Output of a DFT surrogate (not first-principles results):

Calculations on glassy titanium germanium oxide (Ti₀.₇₅Ge₀.₂₅O₂) with ML-r²SCAN (remark: a learned potential made the glass) yield an ε_s of 20.6.

Calculations on AgPtAsS₂ (space group Cmc2₁) with ML-HSE06 yield a predicted energy band gap of 0.64 eV.

Calculations on Sr₃Cr₂O₇ (space group Cmcm) with ML-HSE06 yield a predicted energy band gap of 2.17 eV.

With ML-r²SCAN+rVV10, we obtain for glassy lanthanum zirconium phosphorus oxide (Zr/(La+Zr+P) = 0.19, P/(La+Zr+P) = 0.12) (remark: a learned potential made the glass) a Young's modulus of elasticity of 83 GPa.

Calculations on Zn₃Ga (space group Pm3̄m) with ML-r²SCAN yield an elastic shear modulus of 14.2 GPa.

Calculations on NiSiAs (space group P4/nmm) with ML-r²SCAN yield an elastic shear modulus of 55 GPa.

Calculations on AlGeH₃CO₃ (space group R3̄) with ML-r²SCAN+D4 yield a K_0 of 29.7 GPa.

With ML-HSE06 on a learned potential's paths, we obtain for Mg vacancy diffusion in antifluorite Mg₂Si (ion charge: 2, path: the easiest) an activation barrier for hopping of 0.49 eV.

With ML-r²SCAN+rVV10 with HSE06 band edges, we obtain for vanadium (110) bonded to yttrium orthoaluminate (100) (orthorhombic perovskite type) a Schottky barrier height for electrons of 2.53 eV.

With ML-r²SCAN, we obtain for glassy silicon lanthanum titanium oxide (La/(Si+La+Ti) = 0.38, Ti/(Si+La+Ti) = 0.21) (remark: a learned potential made the glass) an ε_s of 15.0.

Calculations on the junction between strontium hafnate and Ba₀.₅Sr₀.₅ZrO₃, (001) orientation, at the in-plane lattice constant of LaScO₃ with an ML model of a dielectric-dependent hybrid + SOC (remark: this method failed a lab check) yield a band offset VBM(first layer) − VBM(second layer) of -0.02 eV.

With ML-r²SCAN+rVV10, we obtain for a two-layer Bi₂Se₃ slab (remark: this method failed a lab check) a work of separation W_sep of 0.287 J m⁻².

Calculations on interstitial Zn in ZnZrO3 (space group C2/m) (in the growth that favours it most) with ML-r²SCAN with HSE06 band edges (remark: further charges may be stable) yield a formation energy with the Fermi level at midgap of -0.07 eV.

Calculations on Cu2GeS3 (space group I4cm) with ML-r²SCAN yield a total (electronic + ionic) dielectric constant of 12.0.

Calculations on hafnium oxide with a GaTi overlayer, with 7 O/nm² at the interface with ML-r²SCAN (remark: a learned potential made the glass; this method failed a lab check) yield an effective work function of the metal on the dielectric of 4.06 eV.

With ML-r²SCAN and HSE06, we obtain for La₄MnOS₆ (space group P6₃mc) a total (electronic + ionic) dielectric constant of 23.2.

Calculations on glassy Ge–As–Sb–Te–Se (7 at.% Ge, 15 at.% As, 12 at.% Sb, 29 at.% Te and 37 at.% Se) with ML-r²SCAN+D3 (remark: a learned potential made the glass) yield an energy of formation per atom of -0.03 eV/atom.

With ML-r²SCAN+rVV10, we obtain for single-layer antimony telluride/zirconium silicon telluride an unrelaxed W_sep of 0.28 J m⁻².

With ML-r²SCAN, we obtain for the HfThSb(210) surface (space group Pnma) a meta-GGA (r2SCAN) adsorption energy for *F of -2.88 eV.

Calculations on MgSc2Se4 (space group C2/m) with ML-r²SCAN yield an ε_∞ of 7.34.

With ML-r²SCAN, we obtain for amorphous Mg46Si26Al21Ti7 oxynitride with 40% N (remark: a learned potential made the glass) a predicted bandgap energy with band tails included of 2.61 eV.

Calculations on Ca₂AuW (space group P4/mmm) with ML-r²SCAN yield a formation energy per atom of -0.15 eV/atom.

Calculations on a-Fe–Ge–P (84 at.% Fe, 6 at.% Ge and 10 at.% P) with ML-r²SCAN (remark: a learned potential made the glass; the modulus is about 15% above a fully relaxed glass's) yield a Young's modulus of elasticity of 140 GPa.

With ML-HSE06, we obtain for P on the Zn site in ZnSiP₂ (space group I4̄2d) (remark: further charges may be stable) a (1−/0) defect level above the top of the valence band of 1.60 eV.